{"formula": "amorphous Ge0.54In0.28Al0.18O1.77", "xc": "ML-r2SCAN+rVV10", "remark": "a learned potential made the glass", "E [GPa]": 89}
{"formula": "amorphous GaBOxNy (Ga:B = 83:17, O:N = 92:8)", "xc": "ML-r2SCAN+rVV10", "remark": "a learned potential made the glass", "E [GPa]": 108}
{"formula": "amorphous Si0.45B0.41Ba0.07Ti0.07O1.725", "xc": "ML-r2SCAN+rVV10", "remark": "a learned potential made the glass", "E [GPa]": 43.9}
{"formula": "amorphous Si0.09B0.53P0.21N0.17 (2.542 g/cm3)", "xc": "ML-r2SCAN+rVV10", "remark": "a learned potential made the glass", "E [GPa]": 212}
{"formula": "amorphous Hf58P26Ge16", "xc": "ML-DFT (r2SCAN)", "remark": "a learned potential made the glass; the modulus is about 15% above a fully relaxed glass's", "E [GPa]": 139}
{"formula": "amorphous Ga0.2In0.03S0.77", "xc": "ML-r2SCAN+rVV10", "remark": "a learned potential made the glass", "E [GPa]": 19.7}
{"formula": "amorphous Zn0.76Zr0.24O1.24", "xc": "ML-r2SCAN+rVV10", "remark": "a learned potential made the glass", "E [GPa]": 100}
{"formula": "amorphous Zn0.77Ga0.15W0.08O1.235", "xc": "ML-r2SCAN+rVV10", "remark": "a learned potential made the glass", "E [GPa]": 87}
{"formula": "amorphous Zr64La26Ti10 oxide", "xc": "ML-r2SCAN+rVV10", "remark": "a learned potential made the glass", "E [GPa]": 118}
{"formula": "amorphous P0.53Ti0.47O2.265", "xc": "ML-r2SCAN+rVV10", "remark": "a learned potential made the glass", "E [GPa]": 69}
{"formula": "amorphous B0.82Mg0.12Si0.06O1.47", "xc": "ML-r2SCAN+rVV10", "remark": "a learned potential made the glass", "E [GPa]": 40.9}
{"formula": "amorphous Ni0.47Fe0.46P0.07", "xc": "ML-DFT (r2SCAN)", "remark": "a learned potential made the glass; the modulus is about 15% above a fully relaxed glass's", "E [GPa]": 134}
{"formula": "amorphous Si46La45Ca9 oxynitride with 22% N", "xc": "ML-r2SCAN+rVV10", "remark": "a learned potential made the glass", "E [GPa]": 87}
{"formula": "amorphous N-B-C-H (36 at.% B, 9 at.% C and 7 at.% H, balance N, 2.497 g/cm3)", "xc": "ML-r2SCAN+rVV10", "remark": "a learned potential made the glass", "E [GPa]": 248}
{"formula": "amorphous Nb57Si43 oxide", "xc": "ML-r2SCAN+rVV10", "remark": "a learned potential made the glass", "E [GPa]": 59}
{"formula": "amorphous Hf0.73Te0.27O2", "xc": "ML-r2SCAN+rVV10", "remark": "a learned potential made the glass", "E [GPa]": 104}